Rough figures, taken from calculations and perturbed at random

Within approximate HSE06, the Al_Si-V_Si pair in 3C-SiC (remark: Al_Si–v_Si(0) can rearrange into a lower defect; Al_Si–v_Si can rearrange into a lower defect; Al_Si(0) may not be converged; v_Si can rearrange into a lower defect) is found to have a neutral binding energy of 0.48 eV.
Within approximate HSE06, Zr on Hf's site next to a vacancy of Hf in monoclinic HfO2 (remark: the host may rearrange around Zr_Hf–v_Hf(0); the host may rearrange around v_Hf(0)) is found to have a binding energy for all-neutral constituents of 0.27 eV.